{"compound": "LiAgSn2Cl6", "space_group": "R3", "method": "ML-r2SCAN+rVV10", "volume [Å³ per atom]": 25.6}